- MoSi2(110)/single-layer GaS junction: ML-r2SCAN+rVV10 with HSE06 band edges (remark: this method failed a lab check) electron Schottky barrier 0.54 eV
- Rh(110)/single-layer InSe junction: ML-r2SCAN+rVV10 with HSE06 band edges (remark: this method failed a lab check) electron Schottky barrier 0.70 eV
- Ta2Se/single-layer ZrNCl junction: ML-r2SCAN+rVV10 with HSE06 band edges (remark: this method failed a lab check) electron Schottky barrier 0.16 eV
- monolayer MoSSe (Se side down) on HfSiS: ML-r2SCAN+rVV10 with HSE06 band edges (remark: this method failed a lab check) electron Schottky barrier 1.17 eV
- monolayer TiS3 on TaS2: ML-r2SCAN+rVV10 with HSE06 band edges (remark: this method failed a lab check) electron Schottky barrier 0.95 eV
- MoSi2(110)/single-layer GeS junction: ML-r2SCAN+rVV10 with HSE06 band edges (remark: this method failed a lab check) electron Schottky barrier 0.89 eV
- Pb(100)/single-layer WSi2N4 junction: ML-r2SCAN+rVV10 with HSE06 band edges (remark: this method failed a lab check) electron Schottky barrier 0.78 eV
- Cu(100)/single-layer PdS2 junction: ML-r2SCAN+rVV10 with HSE06 band edges (remark: this method failed a lab check) electron Schottky barrier 0.58 eV
- Tl(0001)/single-layer PdS2 junction: ML-r2SCAN+rVV10 with HSE06 band edges (remark: this method failed a lab check) electron Schottky barrier 0.43 eV
- Y(0001)/single-layer ZrS2 junction: ML-r2SCAN+rVV10 with HSE06 band edges (remark: this method failed a lab check) electron Schottky barrier 0.44 eV
- CuZn(110)/single-layer SnO junction: ML-r2SCAN+rVV10 with HSE06 band edges (remark: this method failed a lab check) electron Schottky barrier 1.44 eV
- monolayer GaTe on Sb(0001): ML-r2SCAN+rVV10 with HSE06 band edges (remark: this method failed a lab check) electron Schottky barrier 0.53 eV
- Ti3C2Cl2/single-layer GeSe junction: ML-r2SCAN+rVV10 with HSE06 band edges (remark: this method failed a lab check) electron Schottky barrier 1.33 eV
- Al(111)/single-layer PtSe2 junction: ML-r2SCAN+rVV10 with HSE06 band edges (remark: this method failed a lab check) electron Schottky barrier 0.83 eV
- TiN(110)/single-layer PdSe2 junction: ML-r2SCAN+rVV10 with HSE06 band edges (remark: this method failed a lab check) electron Schottky barrier 0.98 eV
- Cu(110)/single-layer WSi2N4 junction: ML-r2SCAN+rVV10 with HSE06 band edges (remark: this method failed a lab check) electron Schottky barrier 0.46 eV
- Rh(111)/single-layer GeSe junction: ML-r2SCAN+rVV10 with HSE06 band edges (remark: this method failed a lab check) electron Schottky barrier 0.79 eV
- Zr(10-10)/single-layer ZrS2 junction: ML-r2SCAN+rVV10 with HSE06 band edges (remark: this method failed a lab check) electron Schottky barrier 0.61 eV
- CuZn(110)/single-layer PtS2 junction: ML-r2SCAN+rVV10 with HSE06 band edges (remark: this method failed a lab check) electron Schottky barrier 1.01 eV
- monolayer WSSe (Se side down) on Sn(101): ML-r2SCAN+rVV10 with HSE06 band edges (remark: this method failed a lab check) electron Schottky barrier 1.10 eV
- Cu(100)/single-layer α-In2Se3 (tetrahedral In down) junction: ML-r2SCAN+rVV10 with HSE06 band edges (remark: this method failed a lab check) electron Schottky barrier 0.21 eV
- Ti(0001)/single-layer PtS2 junction: ML-r2SCAN+rVV10 with HSE06 band edges (remark: this method failed a lab check) electron Schottky barrier 1.95 eV
- 1T-TaSe2/single-layer GaTe junction: ML-r2SCAN+rVV10 with HSE06 band edges (remark: this method failed a lab check) electron Schottky barrier 1.27 eV